Machine-learning estimates for known or invented materials (not calculations).

VHAs2O7 (P21) by ML-HSE → estimated energy band gap 3.70 eV
ThPt2 (I4/mmm) by ML-HSE → estimated energy band gap 0.00 eV
kesterite Ag2ZnSiS4 by ML-GW (G₀W₀@r2SCAN) → estimated energy band gap 3.01 eV
GeSi4Se6 (F-43m) by ML-GW (G₀W₀@HSE06) → estimated energy band gap 2.93 eV
GaAlBi (P21/m) by ML-HSE → estimated energy band gap 0.00 eV
Ac2Si2NiAg2O9 (P42/ncm) by ML-HSE → estimated energy band gap 3.18 eV
Sc5Zn5SbAu2 (C2) by ML-HSE → estimated energy band gap 0.00 eV
La5TiSe4 (I4/m) by ML-HSE → estimated energy band gap 0.00 eV
Y2ZrS5 (Pnma) by ML-HSE → estimated energy band gap 2.02 eV
Ba5Hf4Si2W2N15 (P1) by ML-HSE → estimated energy band gap 0.88 eV
KAlGeO4 (P63) by ML-HSE → estimated energy band gap 5.77 eV
Ca9Sn3O (P4/mmm) by ML-HSE → estimated energy band gap 0.10 eV